Machine-learning estimates, not calculations

ML-HSE06 run on Si (elemental silicon), Cl interstitial migration, 1- charge state finished: migration barrier = 1.36 eV
estimated HSE06 run on InGaZnO4 (indium gallium zinc oxide) (P2/m), pair made of a Mn dopant on a Ga site and a Hf dopant on a Zn site (MnGa–HfZn), an ordered alloy (remark: shallow levels aren't counted) finished: trap level Et − Ev (+3/+2) = 0.48 eV
ML-predicted HSE06 run on bixbyite indium sesquioxide, pair made of an O interstitial and a Ba dopant on an In site (O(i)–Ba(In)) finished: binding energy (positive means attraction) for EF at midgap = 0.75 eV
surrogate HSE06 run on CaF2 (Fm-3m), Se on F's site next to Zn on Ca's site (remark: shallow levels aren't counted) finished: trap depth Ec − Et (+1/0) = 6 eV